This document contains no calculations or measurements, only machine-learned estimates of what each named method would give. Some random noise has been added.

For the Mn-on-Ge substitution and Au substituting for Ge on neighbouring sites in SiGe, ordered as zinc blende (the real alloy is random), the estimated HSE06 neutral complex binding energy is 0.79 eV.
Estimated bulk-to-interface transfer energy (dopant energy at the best interface site minus that in the semiconductor) for a single Li interstitial at the plane of contact between Hf and SiGe(001) (remark: an idealized interface) (estimated r2SCAN): -0.5 eV.
The estimated r2SCAN prediction for the interface segregation energy (referenced to the dopant inside the semiconductor, negative if the best interface site attracts it) of a substitutional Se atom at the Tl (hcp)/Ge(110) interface (remark: an idealized interface) is -2.1 eV.
Note that the estimated r2SCAN work of adhesion (energy per area to part the interface into relaxed surfaces, leaving the impurity where the energy is lower) for the interface between TiN(001) and TiB(210) (FeB structure) containing an amount of Cl equivalent to 0.11 ML (remark: not checked against measurements) is 0.21 J/m2.
For the film-substrate work of separation (including relaxation, with the impurity remaining on the surface where it is more stable) of NiAl(110) on baddeleyite-type HfO2(111) with 8.9 atoms of N per square nanometre between them (remark: this method failed a lab check: a work of adhesion's change between two substrates), estimated r2SCAN+rVV10 yields 2.1 J/m2.
In estimated HSE06, the binding energy (energy released when two neutral defects form a neutral pair) associated with the first-neighbour pair formed by substitutional Cd on the C site and substitutional In on the C site in C (Fd-3m) is 1.3 eV.
Note on the Ta_i defect with Bi substituting for Si as its nearest neighbour in silicon (remark: all defects neutral): pair binding energy with estimated HSE06 is 0.4 eV.
With the estimated r2SCAN functional, the dopant segregation energy (best interface site relative to the semiconductor interior, negative if the interface is preferred) for the NiSi2 (fluorite type)/Ge(110) heterointerface hosting one Mn atom in an interstitial position (remark: an idealized interface) works out to about -3.93 eV.
